Surrogate-model predictions

At the ML-estimated HSE06 level, Na on the Al site neighboring the Na interstitial (Na_Al–Naᵢ) in cubic aluminum arsenide shows a complex binding energy for neutral defects (positive means attraction) of 2.39 eV.

At the estimated HSE06 level, Al on the Si site neighboring Ge on the Si site (Al_Si–Ge_Si) in hafnon (hafnium silicate) shows a complex binding energy for neutral defects (positive means attraction) of 0.07 eV.

At the surrogate HSE06 level, Ti on the Sn site neighboring Ti on the Sn site (Ti_Sn–Ti_Sn) in tetragonal rutile tin dioxide shows a complex binding energy for neutral defects (positive means attraction) of 0.14 eV.

According to ML-predicted HSE06, Ca on the In site neighboring Ga on the In site (Ca_In–Ga_In) in bixbyite indium oxide (Ia3̄, No. 206) has a complex binding energy for neutral defects (positive means attraction) of 0.36 eV.

At the surrogate HSE06 level, Li on the Si site neighboring Li on the Zr site (Li_Si–Li_Zr) in zircon-type ZrSiO₄ shows a complex binding energy for (Li_Si-Li_Zr)³⁻ from Li_Si⁰ + Li_Zr³⁻ (positive means attraction) of 1.12 eV.

According to surrogate HSE06, Be on the Mg site neighboring the O vacancy (Be_Mg–V_O) in magnesium oxide (Fm3̄m, No. 225) has a complex binding energy for (Be_Mg-V_O)⁺ from Be_Mg⁰ + V_O⁺ (positive means attraction) of 0.52 eV.

According to ML-predicted HSE06, Fe on the B site neighboring the Co interstitial (Fe_B–Coᵢ) in zinc-blende boron nitride has a complex binding energy for (Fe_B-Coᵢ)⁰ from Fe_B⁻ + Coᵢ⁺ (positive means attraction) of 2.06 eV.

According to estimated HSE06, Sr on the Si site neighboring the Ge vacancy (Sr_Si–V_Ge) in zinc-blende GeSi (chemically ordered alloy) has a complex binding energy for (Sr_Si-V_Ge)⁻ from Sr_Si⁻ + V_Ge⁰ (positive means attraction) of 2.86 eV.

According to estimated HSE06, C on the N site neighboring Se on the N site (C_N–Se_N) in wurtzite gallium nitride has a complex binding energy for Fermi energy at mid-gap (positive means attraction) of 0.5 eV.

At the estimated HSE06 level, a substitutional P atom neighboring a substitutional Te atom (P_Ge–Te_Ge) in diamond-cubic germanium shows a complex binding energy for Fermi energy at mid-gap (positive means attraction) of -0.41 eV.

At the surrogate HSE06 level, La on the Al site neighboring Sn on the Al site (La_Al–Sn_Al) in sapphire (alumina) shows a complex binding energy for (La_Al-Sn_Al)³⁺ from La_Al²⁺ + Sn_Al⁺ (positive means attraction) of -0.4 eV.

According to estimated HSE06, Zn on the C site neighboring a native C interstitial (Zn_C–Cᵢ) in 4H-silicon carbide has a complex binding energy for (Zn_C-Cᵢ)⁺ from Zn_C⁰ + Cᵢ⁺ (positive means attraction) of 3.28 eV.

According to surrogate HSE06, Nb on the Hf site neighboring Nb on the Hf site (Nb_Hf–Nb_Hf) in monoclinic hafnium oxide (P2₁/c, No. 14) has a complex binding energy for Fermi energy at mid-gap (positive means attraction) of -0.13 eV.

According to ML-estimated HSE06, C on Y's site next to Li on Y's site in cubic Y2O3 (Ia-3) has a complex binding energy for (C_Y-Li_Y)⁻ from C_Y⁺ + Li_Y²⁻ (positive means attraction) of 1.18 eV.

According to surrogate HSE06, Ba on the Zr site neighboring Ca on the Zr site (Ba_Zr–Ca_Zr) in monoclinic zirconia has a complex binding energy for Fermi energy at the conduction band edge (positive means attraction) of -0.45 eV.

At the estimated HSE06 level, B on the Si site neighboring the C interstitial (B_Si–Cᵢ) in alpha-quartz silica shows a complex binding energy for (B_Si-Cᵢ)⁺ from B_Si⁻ + Cᵢ²⁺ (positive means attraction) of 4.92 eV.

At the estimated HSE06 level, Sc on the Ti site neighboring the Li interstitial (Sc_Ti–Liᵢ) in tetragonal strontium titanate (I4/mcm, No. 140) shows a complex binding energy for Fermi energy at the conduction band edge (positive means attraction) of -0.1 eV.

At the ML-predicted HSE06 level, S on As's site next to interstitial Ni in zinc-blende GaAs (F-43m) shows a complex binding energy for neutral defects (positive means attraction) of 0.09 eV.

At the ML-predicted HSE06 level, Zn on the Ga site neighboring the Fe interstitial (Zn_Ga–Feᵢ) in CuAu-type As₂GaIn (chemically ordered alloy) shows a complex binding energy for (Zn_Ga-Feᵢ)⁺ from Zn_Ga⁻ + Feᵢ⁺ + h⁺ (positive means attraction) of 0.48 eV.

According to ML-predicted HSE06, the C interstitial neighboring the Cr interstitial (Cᵢ–Crᵢ) in diamond cubic silicon (Fd3̄m, No. 227) has a complex binding energy for Fermi energy at mid-gap (positive means attraction) of 1.64 eV.

According to surrogate HSE06, Be on the Ga site neighboring Na on the Zn site (Be_Ga–Na_Zn) in IGZO (P2/m, No. 10) (chemically ordered alloy) has a complex binding energy for (Be_Ga-Na_Zn)⁻ from Be_Ga⁰ + Na_Zn⁻ (positive means attraction) of 0.37 eV.

At the estimated HSE06 level, Al on the Ti site neighboring S on the O site (Al_Ti–S_O) in rutile (titanium dioxide) shows a complex binding energy for neutral defects (positive means attraction) of 1.06 eV.

According to ML-estimated HSE06, Li on the Al site neighboring Sn on the Al site (Li_Al–Sn_Al) in wurtzite aluminum nitride (P6₃mc, No. 186) has a complex binding energy for (Li_Al-Sn_Al)³⁻ from Li_Al²⁻ + Sn_Al⁻ (positive means attraction) of -0.57 eV.

According to ML-HSE06, a substitutional Cl atom neighboring a substitutional Si atom (Cl_C–Si_C) in carbon (Fd3̄m, No. 227) has a complex binding energy for (Cl_C-Si_C)²⁻ from Cl_C²⁻ + Si_C⁰ (positive means attraction) of 0.94 eV.